Machine-learning estimates, not calculations

Task: estimate the ML-predicted r2SCAN+rVV10 result for the Pd(100)/Nd2O3(0001) interface (remark: this method failed a lab check: work of separation).
Answer: W_sep 1.46 J/m^2

Task: estimate the ML-predicted r2SCAN+rVV10 result for the Mo3Si(100)/Rh(110) interface.
Answer: W_sep 5.43 J/m^2

Q: What does ML-predicted r2SCAN+rVV10 give for Pm-3m ThTe(110) on I41/amd YSi2(103)?
A: The W_sep is 1.46 J/m^2.

Task: estimate the ML-predicted r2SCAN+rVV10 result for the Mo3Si(100)/cubic NbN(100) interface.
Answer: W_sep 3.05 J/m^2